{"compound": "In0.25Ga0.75As0.625Sb0.375–In0.625Al0.125Ga0.25As heterointerface on a (001) InAs substrate", "method": "ML-HSE06 with spin–orbit coupling", "remark": "this method failed a lab check", "conduction band offset E_c(In0.625Al0.125Ga0.25As) − E_c(In0.25Ga0.75As0.625Sb0.375) [eV]": -0.11}
{"compound": "In0.6875Al0.1875Ga0.125P–Al0.75Ga0.25As0.375P0.625 heterointerface on a (001) GaAs substrate", "method": "ML-HSE06 with spin–orbit coupling", "remark": "this method failed a lab check", "conduction band offset E_c(Al0.75Ga0.25As0.375P0.625) − E_c(In0.6875Al0.1875Ga0.125P) [eV]": -0.18}
{"compound": "Si0.53125Ge0.40625Sn0.0625–Zn0.375Cd0.25Mg0.375S heterointerface on a (001) Si0.5Ge0.5 substrate", "method": "ML-HSE06 with spin–orbit coupling", "remark": "this method failed a lab check", "conduction band offset E_c(Zn0.375Cd0.25Mg0.375S) − E_c(Si0.53125Ge0.40625Sn0.0625) [eV]": 0.08}
{"compound": "AlAs–Al0.5Ga0.5As0.8125P0.1875 heterointerface on a (001) In0.375Ga0.625As substrate", "method": "ML-HSE06 with spin–orbit coupling", "remark": "this method failed a lab check", "conduction band offset E_c(Al0.5Ga0.5As0.8125P0.1875) − E_c(AlAs) [eV]": 0.08}
{"compound": "In0.6875Al0.0625Ga0.25As0.6875P0.3125–InxAl1−xAs (x = 0.875) heterointerface on a (001) InP substrate", "method": "ML-HSE06 with spin–orbit coupling", "remark": "this method failed a lab check", "conduction band offset E_c(In0.875Al0.125As) − E_c(In0.6875Al0.0625Ga0.25As0.6875P0.3125) [eV]": -0.11}
{"compound": "Si1−xGex (x = 0.9375)–Zn0.25Cd0.375Mg0.375S heterointerface on a (001) Si0.5Ge0.5 substrate", "method": "ML-HSE06 with spin–orbit coupling", "remark": "this method failed a lab check", "conduction band offset E_c(Zn0.25Cd0.375Mg0.375S) − E_c(Si0.0625Ge0.9375) [eV]": -0.13}
{"compound": "In0.125Ga0.875As0.375Sb0.625/In0.1875Al0.8125As0.6875Sb0.3125 on In0.4375Ga0.5625Sb(001)", "method": "ML-HSE06 with spin–orbit coupling", "remark": "this method failed a lab check", "conduction band offset E_c(In0.1875Al0.8125As0.6875Sb0.3125) − E_c(In0.125Ga0.875As0.375Sb0.625) [eV]": 0.61}
{"compound": "AlxGa1−xN (x = 0.1875)–InxGa1−xN (x = 0.125) heterointerface on a (0001) AlN substrate", "method": "ML-HSE06 with spin–orbit coupling", "remark": "this method failed a lab check", "conduction band offset E_c(In0.125Ga0.875N) − E_c(Al0.1875Ga0.8125N) [eV]": -0.63}
{"compound": "In0.8125Ga0.1875As/In0.75Ga0.25As0.875P0.125 on GaP(110)", "method": "ML-HSE06 with spin–orbit coupling", "remark": "this method failed a lab check", "conduction band offset E_c(In0.75Ga0.25As0.875P0.125) − E_c(In0.8125Ga0.1875As) [eV]": 0.12}
{"compound": "Ge–In0.1875Al0.8125As0.5625P0.4375 heterointerface on a (001) GaAs substrate", "method": "ML-HSE06 with spin–orbit coupling", "remark": "this method failed a lab check", "conduction band offset E_c(In0.1875Al0.8125As0.5625P0.4375) − E_c(Ge) [eV]": -0.01}
{"compound": "CdSe1−xTex (x = 0.875)–HgxMg1−xTe (x = 0.5625) heterointerface on a (001) CdTe substrate", "method": "ML-HSE06 with spin–orbit coupling", "remark": "this method failed a lab check", "conduction band offset E_c(Hg0.5625Mg0.4375Te) − E_c(CdSe0.125Te0.875) [eV]": -0.15}
{"compound": "In0.375Al0.5625Ga0.0625P–GaAs heterointerface on a (001) GaAs substrate", "method": "ML-HSE06 with spin–orbit coupling", "remark": "this method failed a lab check", "conduction band offset E_c(GaAs) − E_c(In0.375Al0.5625Ga0.0625P) [eV]": -0.06}